Learned estimates of DFT results for real and hypothetical materials.

Calculations on orthorhombic In3Zn2Co6Sc (Immm, #71) with ML-DFT-r2SCAN yield a bulk modulus of 117 GPa.
With ML-r2SCAN+rVV10, we obtain for tetragonal BeAg2GeS4 (I-42m, #121) a mean lattice thermal conductivity with one isotope of each element at 300 K by the Boltzmann equation in r2SCAN of 1.44 W/(m K).
Calculations on MoNi in contact with a-SiO2 with ML-DFT-r2SCAN (remark: a learned potential made the glass) yield a unrelaxed work of separation of 1.00 J/m².
With ML-r2SCAN+rVV10, we obtain for monoclinic Er3NdS6 (P2_1/m, #11) a mean lattice thermal conductivity with one isotope of each element at 300 K by the Boltzmann equation in r2SCAN of 3.8 W/(m K).
Calculations on Tl2ZnP2O6 (C2/m) with ML-DFT-HSE06 yield an estimated band gap of 3.94 eV.
With ML-DFT-r2SCAN, we obtain for the tetragonal BeRhP(001) surface (P4_2/mmc, #131) an adsorption energy of O by r2SCAN of -0.43 eV.
Calculations on rhombohedral MoMn3O6 (R32, #155) with ML-DFT-r2SCAN yield a formation energy of -2.02 eV per atom.
Calculations on a pair of Cd_Ba and Ba_Cd antisite defects in monoclinic CdBa2TeO6 (C2/c, #15) (charge: 0) with ML-DFT-r2SCAN yield an energy to exchange two nearby atoms of 2.33 eV.
With ML-HSE06 + SOC, we obtain for Si0.875Sn0.125/AlAs0.3125P0.6875 on GaP(001) (remark: this method failed a lab check) a hole barrier from the first layer into the second of 1.05 eV.
Calculations on amorphous Al0.53Si0.33La0.14OxNy (N/(N+O) = 0.16) with ML-r2SCAN with HSE06's shift (remark: a learned potential made the glass; this method failed a lab check) yield an estimated Tauc gap of 5.51 eV.
Calculations on the junction between In0.125Al0.8125Ga0.0625As0.125P0.875 and AlAs0.9375Sb0.0625 (substrate: Al0.8125Ga0.1875As(110)) with ML-HSE06 + SOC (remark: this method failed a lab check) yield an electron barrier from the first layer into the second of 0.10 eV.
Calculations on a neutral V(Ge) center in trigonal GePTe3 (P-31m, #162) (germanium chemical potential at its upper limit) with ML-r2SCAN+rVV10 yield a formation energy of 0.94 eV.
Calculations on the MoNi3/InAlP2(110) metal-semiconductor junction with ML-r2SCAN with HSE06 band edges (remark: this method failed a lab check) yield an electron barrier of 1.03 eV.
Calculations on monoclinic MoO9HPb2 (P2_1/c, #14) with ML-DFT-HSE06 yield an estimated band gap of 2.24 eV.
Calculations on the HfZn2/Si(100) metal-semiconductor junction, with Ag segregation with ML-r2SCAN with HSE06 band edges (remark: this method failed a lab check) yield an electron barrier of 0.32 eV.
Calculations on amorphous As3Se45Te52 with ML-r2SCAN+rVV10 (remark: a learned potential made the glass) yield a density of 5.18 g/cm³.
With ML-r2SCAN+rVV10, we obtain for monoclinic Ce2AgRb3Se6 (C2/m, #12) an electron effective mass of 43 electron masses.
Calculations on a Sb(Li) center in rhombohedral SrLi4Sb2 (R-3m, #166) with ML-r2SCAN with HSE06 band edges (remark: further charges may be stable) yield a transition level above valence band (+1/0) of 0.47 eV.
With ML-DFT-HSE06, we obtain for the (11-20) surface of ZnCd4Se5 (R3m) (from the bulk band edges) an ionization energy of 6.19 eV.
Calculations on Cu2MgSiSeS3 (P1) with ML-DFT-r2SCAN yield an electronic permittivity by r2SCAN of 6.28.
Calculations on tetragonal Mg16TeSe12S3 (I-4, #82) with ML-DFT-r2SCAN yield a mean lattice thermal conductivity with one isotope of each element at 300 K by the Boltzmann equation in r2SCAN of 10.6 W/(m K).
Calculations on a neutral F vacancy in ErSeF (Pnma) (F-rich) with ML-DFT-r2SCAN yield a formation energy of 6.66 eV.
With ML-DFT-r2SCAN, we obtain for Y24Tm8V7Fe (Pnma) a formation energy of 0.06 eV per atom.
With ML-DFT-r2SCAN, we obtain for cubic PbRh2In (Fm-3m, #225) a bulk modulus of 151 GPa.